Machine-learning estimates, not calculations

surrogate DFT-HSE06 run on zircon-type ZrSiO4, Sn interstitial migration, doubly positive finished: migration barrier = 0.84 eV